Machine-learning estimates, not calculations

rutile tin(IV) oxide, Ni–B complex (Ni_i–B_Sn)
functional: surrogate hybrid DFT (HSE06)
remark: shallow levels aren't counted
(3+/2+) CTL above the VBM: 0.01 eV

monoclinic gallium sesquioxide, Sr–Li complex (Sr_Ga–Li_Ga)
functional: estimated hybrid DFT (HSE06)
remark: shallow levels aren't counted
(1−/2−) CTL above the VBM: 2.37 eV

cubic Y2O3 [Ia-3], O on Y's site next to interstitial Na
functional: ML-estimated hybrid DFT (HSE06)
remark: shallow levels aren't counted
(1−/2−) CTL above the VBM: 3.68 eV

wurtzite GaN [P63mc], Ag on Ga's site next to Re on Ga's site
functional: ML-estimated hybrid DFT (HSE06)
remark: shallow levels aren't counted
(1+/0) CTL above the VBM: 1.4 eV

hexagonal lanthanum sesquioxide, Zr–Ta complex (Zr_La–Ta_La)
functional: ML-hybrid DFT (HSE06)
remark: shallow levels aren't counted
(1+/0) CTL above the VBM: 4.68 eV

c-elemental silicon, Co–Sb complex (Co_i–Sb_Si)
functional: ML-estimated hybrid DFT (HSE06)
remark: shallow levels aren't counted
(1+/0) CTL above the VBM: 0.98 eV

beta-trisilicon tetranitride, P–Fe complex (P_Si–Fe_Si)
functional: surrogate hybrid DFT (HSE06)
remark: shallow levels aren't counted
(0/1−) CTL above the VBM: 3.15 eV

B3 aluminium arsenide, vacancy–Nb complex (Vac_As–Nb_Al)
functional: ML-predicted hybrid DFT (HSE06)
remark: shallow levels aren't counted
(1+/0) CTL above the VBM: 1.05 eV

4H-carborundum, Pt–C complex (Pt_C–C_Si)
functional: ML-estimated hybrid DFT (HSE06)
remark: shallow levels aren't counted
(2+/1+) CTL above the VBM: 0.78 eV

wurtzite ZnO [P63mc], vacancy of Zn next to interstitial Li
functional: surrogate hybrid DFT (HSE06)
remark: shallow levels aren't counted
(0/1−) CTL above the VBM: 0.41 eV

α-quartz SiO2 [P3221], Al on Si's site next to interstitial O
functional: surrogate hybrid DFT (HSE06)
remark: shallow levels aren't counted
(1−/3−) CTL above the VBM: 5.19 eV

HfO2 [Pca21], vacancy of Hf next to interstitial Co
functional: surrogate hybrid DFT (HSE06)
remark: shallow levels aren't counted
(1+/1−) CTL above the VBM: 1.42 eV

HfSiO4 [I41/amd], Ag on Si's site next to In on Si's site
functional: surrogate hybrid DFT (HSE06)
remark: shallow levels aren't counted
(2−/3−) CTL above the VBM: 2.57 eV

alpha-Al2O3 [R-3c], Be on Al's site next to Be on Al's site
functional: ML-predicted hybrid DFT (HSE06)
remark: shallow levels aren't counted
(1−/2−) CTL above the VBM: 2.05 eV

bixbyite diindium trioxide [Ia-3], Cl–Mg complex (Cl_i–Mg_In)
functional: surrogate hybrid DFT (HSE06)
remark: shallow levels aren't counted
(1+/0) CTL above the VBM: 0.45 eV

wurtzite AlN [P63mc], I on N's site next to interstitial N
functional: ML-estimated hybrid DFT (HSE06)
remark: shallow levels aren't counted
(2+/1+) CTL above the VBM: 0.87 eV